Provenance: each value below was estimated by a machine-learned model emulating the named method, and none was calculated or measured. Some random noise has been added.

Entry for the Pb(001)/C40-type TaSi2(11-21) interface with B impurities at 2.6e14 cm⁻² (remark: this method has passed no lab check, and failed one on pairs that react): estimated r2SCAN+rVV10 relaxed adhesion energy (work per area to split the interface, minimized over which surface keeps the impurity) = 1.6 J/m².
For Ti-ended Ti5Si3(0001) (Mn5Si3 structure) covered first with Mg at a coverage of 0.43 ML and then with Ag(111) (remark: this method has passed no lab check, and failed one on pairs that react), the relaxed separation work expected from estimated r2SCAN+rVV10 is 2.4 J/m².
Using estimated r2SCAN+rVV10, we find that the work of adhesion (energy per area to part the interface into relaxed surfaces, leaving the impurity where the energy is lower) for the Mo(110)/antifluorite-type Na2O(111) interface after the addition of N at a dose of 1.3e15 cm^-2 (remark: this method failed a lab check: a work of adhesion's change between two substrates) is about 0.6 J/m2.
What does estimated r2SCAN+rVV10 give for the relaxed separation energy per unit area of the Tl(0001)/B-ended aluminium diboride-type TaB2(0001) boundary decorated with F impurities at 2.7e14 cm⁻² (remark: this method has passed no lab check, and failed one on pairs that react)? 1.47 J/m2.
The estimated r2SCAN relaxed work of adhesion for Ru(0001) deposited over Cl at 0.77 monolayer coverage on In2O3(0001) (corundum structure) (remark: not checked against measurements) is about 0.04 J/m².
For the interfacial work of separation (both surfaces relaxed, impurity retained by the one that binds it more strongly) of Y(0001) on Ta2C(01-11) (anti-CdI2 structure) with 1.50 ML of S trapped beneath the film (remark: this method has passed no lab check, and failed one on pairs that react), estimated r2SCAN+rVV10 yields about 1.97 J/m2.
